La₄Ge₂N (P2₁/m, no. 11)
functional: ML-r2SCAN meta-GGA
bulk-to-shear modulus ratio: 2.00

Zr₂Si₂In (P4/mbm, no. 127)
functional: ML-r2SCAN meta-GGA
bulk-to-shear modulus ratio: 2.03

Sc₂InCa₄ (Cmcm, no. 63)
functional: ML-r²SCAN+rVV10
bulk-to-shear modulus ratio: 1.64

YFe4Zn3 (Pmmm)
functional: ML-r2SCAN meta-GGA
bulk-to-shear modulus ratio: 2.07